# Estimates from a network trained on simulations for real and hypothetical materials

crystal & symmetry & theory & highest polar longitudinal frequency [cm-1] \\
\hline
CdBi2Se4 & P2_13 & ML-r²SCAN+rVV10 and r²SCAN & 189 \\
Ba2AlV2O9H & P-1 & ML-r²SCAN+U and HSE06 & 3332 \\
ordered Ba0.5Ca0.5Be2FeH8 & P-3m1 & ML-DFT-r2SCAN & 2039 \\
SrAl2Ge2O8 & C2/c & ML-DFT-r2SCAN & 992 \\
ZnYCsSe3 & Cmcm & ML-r²SCAN and r²SCAN+rVV10 & 250 \\
PbC10As2H8Br2 & C2/m & ML-r²SCAN+rVV10 and r²SCAN & 3057 \\
LiAgF6 & P-1 & ML-r²SCAN+U and HSE06 & 677 \\
PtZnCuO4 & P-6m2 & ML-r²SCAN and HSE06 & 682 \\
SnMg3Te4 & I-42m & ML-r²SCAN and r²SCAN+rVV10 & 276 \\
Ag2MnSc2Mg2F12 & P2_1/m & ML-r²SCAN+U and HSE06 & 591 \\
ZnInAlS4 & I-4 & ML-r²SCAN and r²SCAN+rVV10 & 475 \\
SnCs2F4 & Fmm2 & ML-DFT-r2SCAN & 450 \\
AlInZnOS3 & P1 & ML-r²SCAN+rVV10 and r²SCAN & 700 \\
Na2Lu2TeSe3 & Fm-3m & ML-r²SCAN and r²SCAN+rVV10 & 220 \\
V2SrO6 & Pnma & ML-DFT-r2SCAN & 1029 \\
BeKAs & P4/nmm & ML-DFT-r2SCAN & 526 \\
RbRhTeO6 & P-31c & ML-r²SCAN and HSE06 & 700 \\
MgNi2HgO4 & P21/c & ML-DFT-r2SCAN & 626 \\
TaSrKS4 & P2_1/m & ML-DFT-r2SCAN & 465 \\
NiSbAsO4 & Pbam & ML-r²SCAN+U and HSE06 & 812 \\
PbBa3O5 & P-43m & ML-DFT-r2SCAN & 547 \\
MoHg2O4 & Pbca & ML-r²SCAN+U and HSE06 & 918 \\
V4Ba4O11 & Pm & ML-r²SCAN+U and HSE06 & 797 \\
PdCs2Br4 & P4/mmm & ML-r²SCAN+rVV10 and r²SCAN & 241 \\
ZnSr2SbP & P2_1/m & ML-r²SCAN and r²SCAN+rVV10 & 384 \\
ZrBa3I10 & Cmcm & ML-DFT-r2SCAN & 204 \\
ZrAu4Te4 & I-42m & ML-r²SCAN+rVV10 and r²SCAN & 221 \\
CaMgCl4 & I41/a & ML-r²SCAN and r²SCAN+rVV10 & 385 \\
Rb2PbN2O6F2 & I4_1/amd & ML-DFT-r2SCAN & 1471 \\
RbHfTaP2Au2Se10 & C2/c & ML-r²SCAN+rVV10 and r²SCAN & 449 \\
GaAl2P3 & P6_3mc & ML-DFT-r2SCAN & 488 \\
AgPO3 & R-3 & ML-DFT-r2SCAN & 1088 \\